Rough figures, taken from calculations and perturbed at random

Crystal, Space group, System, Functional, Result
α-gallium nitride, -, Be_Ga-Zn_Ga pair, approximate hybrid DFT (HSE06), binding energy (positive if they attract) (Fermi level at the conduction band's bottom) -0.44 eV
HfZrO4, Pc, "La on Hf's site next to La on Zr's site, an ordered alloy", approximate hybrid DFT (HSE06), transition level above valence band (0/-2) 0.85 eV